crystal; symmetry; theory; result
Y9In15Ge3PtO4; C2/m; ML-r2SCAN+rVV10; plasma frequency ωp 2.7 eV
AgAu5Sb6; P4_2/n, tetragonal; ML-r²SCAN; plasma frequency ωp 5.7 eV
Ba6Zn3In9CoCu3; Imma; ML-r²SCAN; plasma frequency ωp 2.2 eV
DyRuSi; Pnma, orthorhombic; ML-r²SCAN; plasma frequency ωp 3.1 eV
Hf3SnTe6; P4/mbm, tetragonal; ML-r2SCAN+rVV10; plasma frequency ωp 2.4 eV
GaGe3; I-42d; ML-r²SCAN; Drude plasma frequency calculated with r2SCAN 4.4 eV
Ta3Co3Ge2Si; P-62m, hexagonal; ML-r²SCAN; plasma frequency ωp 2.1 eV
CuSi18Ni7Sn2Rh4; P4/mmm; ML-r²SCAN; plasma frequency ωp 3.9 eV
Co4Ni7Ru; P-1; ML-r²SCAN; plasma frequency ωp 4.7 eV
Li9Cu3Pt12S32; P31m, trigonal; ML-r²SCAN; plasma frequency ωp 1.1 eV
Zr4Co2In4Ga; P2/m; ML-r²SCAN; plasma frequency ωp 2.5 eV
Ba12Sr4RuPt5; I-42d; ML-r²SCAN; plasma frequency ωp 1.4 eV
Ni3PdSe8; C2/m; ML-r2SCAN+rVV10; plasma frequency ωp 3.4 eV
Y2MnRh3Ge4; P-4m2, tetragonal; ML-r²SCAN; plasma frequency ωp 3.2 eV
Zr2CaAl6; P6/mmm, hexagonal; ML-r²SCAN; plasma frequency ωp 4.1 eV
NiCo2Te4; Fd-3m; ML-r²SCAN; plasma frequency ωp 2.7 eV
Mn2CoPd; P4/mmm; ML-r²SCAN; plasma frequency ωp 4.2 eV
HfMg6Fe2Au4; R3, rhombohedral; ML-r²SCAN; plasma frequency ωp 2.6 eV
Mg2Zr3Ti3Ni7Au8; Cm, monoclinic; ML-r2SCAN, from the Fermi surface; average plasma frequency 2.7 eV
Sc6MnNi; Aea2, orthorhombic; ML-r²SCAN; plasma frequency ωp 1.6 eV
Hf3VNi12; P4/mmm, tetragonal; ML-r²SCAN; plasma frequency ωp 2.2 eV
Sr3Ga12IrPd2; Pmma, orthorhombic; ML-r²SCAN; plasma frequency ωp 3.5 eV
YTa2B6; P6/mmm, hexagonal; ML-r²SCAN; plasma frequency ωp 6.3 eV
Ba6Sr2Fe2As4PdRu2; P3, trigonal; ML-r²SCAN; plasma frequency ωp 1.0 eV